ML-hybrid DFT (HSE06) gives Ti2Y3Co4IrGe5 in I-4m2 a predicted band gap of 0.05 eV.
ML-hybrid DFT (HSE06) predicts that Fr2NaSbBr6 in Fm-3m, #225 has a predicted band gap of 3.26 eV.
ML-hybrid DFT (HSE06) predicts that C2H6ClN3OS in P2_1/c, #14 has a predicted band gap of 4.66 eV.
ML-hybrid DFT (HSE06) predicts that Mn3CrTe8 in R-3m, #166 has a predicted band gap of 0.00 eV.